Ba2K2S6Te (C2/m)
functional: ML-DFT-HSE06
predicted band gap: 2.2 eV

CoIrO17Ra4V4 (P-1)
functional: ML-DFT-r2SCAN
remark: without LO-TO splitting
highest zone-center phonon frequency: 905 cm⁻¹

Co4Ge12O (Im-3), interchange of one Ge atom and one Co atom, charge: 0
functional: ML-DFT-r2SCAN
energy to exchange two nearby atoms: 2.4 eV

Zn0.5Cd0.5Se0.9375Te0.0625–In0.1875Ga0.8125As0.4375Sb0.5625 heterointerface grown on AlSb(001)
functional: ML-HSE06+SOC
remark: this method failed a lab check
hole barrier from the first layer into the second: -1.1 eV

AgO2Y (01-12) surface (R-3m)
functional: ML-DFT-r2SCAN
ionization potential: 5.2 eV

Co2Si2VZr3 (P4/nmm)
functional: ML-DFT-r2SCAN
predicted band gap: 0.0 eV

β-Ga1.25Al0.75O3–β-Al0.25In0.25Ga1.5O3 heterointerface grown on β-Al0.5In0.25Ga1.25O3(010)
functional: an ML model of a dielectric-dependent hybrid+SOC
remark: this method failed a lab check
electron barrier from the first layer into the second: -0.8 eV

Co2Al9(001) on a Ta(100) substrate
functional: ML-r²SCAN+rVV10
remark: this method failed a lab check
work of separation: 4.2 J/m²